Approximate values from a learned model for real and hypothetical materials:

formula & space group & functional & ε$_{2}$ at 1.5 eV excluding the intraband (Drude) term \\
\hline
Si$_{3}$Y$_{3}$Ni$_{4}$ & Amm2 & ML-r2SCAN meta-GGA & 22.6 \\